# Surrogate-model predictions for real and hypothetical materials (not first-principles results)

ML-HSE06+SOC predicts that In0.3125Ga0.6875As0.125Sb0.875/In0.875Ga0.125As on GaSb(001) (remark: this method failed a lab check) has a CBO (In0.875Ga0.125As − In0.3125Ga0.6875As0.125Sb0.875) of -0.64 eV.
ML-r²SCAN+rVV10 with HSE06 band edges gives the P6_3/mcm Mn5Ge3 (0001)/P-3m1 BaMg2As2 (0001) interface (remark: this method failed a lab check) an n-type Schottky barrier of 0.50 eV.
ML-r2SCAN predicts that LiNaRbP (Pmmn, #59) has a compression modulus of 20.1 GPa.
ML-r²SCAN+rVV10 predicts that Fm-3m Ag (111)/Cmcm ZrSi2 (021) (remark: this method failed a lab check) has an ideal work of separation of 2.07 J/m2.
ML-r²SCAN+U gives the (100) face of Mg3V2O8 (magnesium orthovanadate) (P4_332, #212) an ionization potential of 7.32 eV.
ML-r2SCAN predicts that Au7Ni (Fm-3m, #225) has a plasma energy ħω_p of 5.95 eV.
ML-r2SCAN predicts that the (100) face of Be4LiP3 (I4mm, #107) has an E_surf of 0.63 J/m2.
ML-r²SCAN with HSE06 band edges gives a NiSb2/Si (110) Schottky junction, with In segregation (remark: this method failed a lab check) an n-type Schottky barrier of 0.65 eV.
ML-r²SCAN+U+rVV10 gives Ce2Ca2RbCsBr12 (P1, #1) a me* of 48 mₑ.
ML-r²SCAN+rVV10 gives bilayer Cd2SbTe2 (remark: this method failed a lab check) a W_sep of 0.305 J/m2.
ML-r2SCAN gives the interface between Ru3Ag and SiO2 (remark: a learned potential made the glass; this method failed a lab check) a gate electrode EWF of 4.00 eV.
ML-r²SCAN+rVV10 predicts that the (100) surface of Cs2HfHg2S4 (P-1) has an E_surf of 0.28 J/m2.
ML-HSE06 predicts that the (0001) surface of KMgScCl6 (P-31c) (from the bulk band edges) has an ionization potential of 7.45 eV.
ML-r²SCAN+rVV10 with HSE06 band edges predicts that Pm-3m RuAl(110) on I41/amd CaCrO4(100) (remark: this method failed a lab check) has an n-type Schottky barrier of 0.26 eV.
ML-r²SCAN+rVV10 predicts that Y3BaTe3I2 (P3m1, #156) has a G-modulus of 15.2 GPa.
ML-r²SCAN+rVV10 gives P6_3/mmc PtSn (10-10)/Fm-3m HfO2 (111) (remark: this method failed a lab check) an ideal work of separation of 0.55 J/m2.
ML-HSE06 predicts that amorphous Sb92Ti8 oxide (remark: a learned potential made the glass) has a predicted Eg including tail states of 3.47 eV.
ML-r2SCAN predicts that a dilute Ti solute in In (Fd-3m) has a solution energy E_sol (elemental solute reference) of 0.59 eV.
ML-r²SCAN+rVV10 with HSE06 band edges gives Pm-3m ScF3 (100) on Fm-3m GeTe (100) a VBO (ScF3 − GeTe) of -7.01 eV.
ML-r²SCAN with HSE06 band edges predicts that a europium atom occupying a magnesium lattice site in tetragonal strontium magnesium molybdate (in the growth that favours it most) (remark: further charges may be stable) has a ΔHf (EF = E_VBM + Eg/2) of -0.33 eV.
ML-r²SCAN+rVV10 predicts that Rh (001) bonded to andalusite-structured Al2SiO5 (101) (remark: this method failed a lab check) has an ideal work of separation of 1.11 J/m2.
ML-r2SCAN predicts that MgRhHo (Pnma, #62) (remark: 4f levels left out) has a predicted energy band gap of 0.00 eV.
ML-r²SCAN+U gives CoLaTeO6 (P312, #149) (at 300 K) a phonon thermal conductivity of the isotopically pure crystal of 9.7 W/mK.
ML-HSE06 on a learned potential's paths gives Li migration by the vacancy mechanism in KLiY2O4 (Cmcm) (charge: 2, path: the easiest) a diffusion energy barrier of 0.97 eV.